Values estimated by a neural network for known or invented materials:

ML-DFT (r2SCAN) predicts that orthorhombic In4MgSe5 in Pna21, orthorhombic has a predicted least direct gap of 1.31 eV. ML-DFT (r2SCAN) gives BaCaGdNbO6 in P222 a r2SCAN gap without the coupling of 3.70 eV. ML-DFT (r2SCAN) predicts that cubic Pt4Pd3AgCa8 in F-43m, cubic has a states at Fermi level of 0.298 per eV per atom. ML-r2SCAN+U shifted to the HSE06 gap predicts that rhombohedral TbFe3Al4O12 in R32, rhombohedral has a refractive index at 589 nm (across c) of 2.05. ML-r2SCAN+rVV10 predicts that amorphous LaTeGeOx (La:Te:Ge = 42:35:23) (remark: a learned potential made the glass) has a mean coordination of the cations of 5.44. ML-DFT (r2SCAN) gives MgHfGa6 in Cmmm an absorption of a small sphere in water (400 to 700 nm) of 8.07 μm²/μm³. ML-r2SCAN+rVV10 predicts that La2WO4(TeO3)2 in C2/c (at 300 K) has a lattice thermal conductivity of 2.17 W/(m K). ML-DFT (r2SCAN) predicts that a (110) slab of orthorhombic GaMg2AsN4 in Pmn21, orthorhombic (from the bulk band edges) has an electron affinity of 2.25 eV.